Machine-learning estimates, not calculations

Sc3InN (100) on top of Ni3C (10-14); estimated r²SCAN+rVV10; work of separation: 3.7 J/m²
HfIr3 (100) on top of HfC (100); estimated r²SCAN+rVV10; work of separation: 3.9 J/m²
ZrSi2 (010) on top of Rb2S3 (110); estimated r²SCAN+rVV10 (remark: this method failed a lab check: work of separation); work of separation: 1.5 J/m²
Ru (10-10) on top of Rh2P (111); estimated r²SCAN+rVV10; work of separation: 3.7 J/m²